Values estimated by a neural network for known or invented materials:

Mg3La/SiO2
functional: ML-DFT-r2SCAN
remark: a learned potential made the glass
unrelaxed W_sep: 1.71 J m-2

crystalline Pt3AlN4/HfO2
functional: ML-DFT-r2SCAN
remark: a learned potential made the glass
unrelaxed W_sep: 2.20 J m-2

Ta3Nb/SiO2
functional: ML-DFT-r2SCAN
remark: a learned potential made the glass
unrelaxed W_sep: 2.57 J m-2

Tl3Lu/Al2O3
functional: ML-DFT-r2SCAN
remark: a learned potential made the glass
unrelaxed W_sep: 1.15 J m-2

largely disordered Nb3Ba on amorphous ZrO2
functional: ML-DFT-r2SCAN
remark: a learned potential made the glass
unrelaxed W_sep: 3.42 J m-2

Pb3Ti/ZrO2
functional: ML-DFT-r2SCAN
remark: a learned potential made the glass
unrelaxed W_sep: 1.00 J m-2

largely disordered WRu/HfO2
functional: ML-DFT-r2SCAN
remark: a learned potential made the glass
unrelaxed W_sep: 2.89 J m-2

Pb3Os/HfO2
functional: ML-DFT-r2SCAN
remark: a learned potential made the glass
unrelaxed W_sep: 0.22 J m-2

largely disordered TaCa/Al2O3
functional: ML-DFT-r2SCAN
remark: a learned potential made the glass
unrelaxed W_sep: 3.78 J m-2

Ti3Os/HfO2, with 4.5 interfacial O atoms per nm²
functional: ML-DFT-r2SCAN
remark: a learned potential made the glass
unrelaxed W_sep: 4.00 J m-2

Mn on amorphous ZrO2
functional: ML-DFT-r2SCAN
remark: a learned potential made the glass
unrelaxed W_sep: 3.01 J m-2

Hf3Sn/SiO2
functional: ML-DFT-r2SCAN
remark: a learned potential made the glass
unrelaxed W_sep: 1.32 J m-2

Ta3Mg/Al2O3
functional: ML-DFT-r2SCAN
remark: a learned potential made the glass
unrelaxed W_sep: 2.03 J m-2

largely disordered YRh/HfSiO4, with 4.5 interfacial O atoms per nm²
functional: ML-DFT-r2SCAN
remark: a learned potential made the glass
unrelaxed W_sep: 2.77 J m-2

PtNi/HfO2
functional: ML-DFT-r2SCAN
remark: a learned potential made the glass
unrelaxed W_sep: 1.85 J m-2

crystalline Ag3Ta/SiO2
functional: ML-DFT-r2SCAN
remark: a learned potential made the glass
unrelaxed W_sep: 0.68 J m-2

La3Au/ZrO2
functional: ML-DFT-r2SCAN
remark: a learned potential made the glass
unrelaxed W_sep: 3.77 J m-2

WNb/SiO2
functional: ML-DFT-r2SCAN
remark: a learned potential made the glass
unrelaxed W_sep: 2.22 J m-2

Sn3Sc/SiO2
functional: ML-DFT-r2SCAN
remark: a learned potential made the glass
unrelaxed W_sep: 0.31 J m-2

crystalline Tl3WC4/HfO2, with 2 interfacial O atoms per nm²
functional: ML-DFT-r2SCAN
remark: a learned potential made the glass
unrelaxed W_sep: 1.83 J m-2

crystalline Hf3YN4 on amorphous Al2O3 with 2 O/nm² between them
functional: ML-DFT-r2SCAN
remark: a learned potential made the glass
unrelaxed W_sep: 3.66 J m-2

largely disordered La3Mg/HfSiO4, with 2 interfacial O atoms per nm²
functional: ML-DFT-r2SCAN
remark: a learned potential made the glass
unrelaxed W_sep: 2.96 J m-2

crystalline Ru3Zr/SiO2
functional: ML-DFT-r2SCAN
remark: a learned potential made the glass
unrelaxed W_sep: 2.11 J m-2

Cd3Nb/HfO2
functional: ML-DFT-r2SCAN
remark: a learned potential made the glass
unrelaxed W_sep: 0.80 J m-2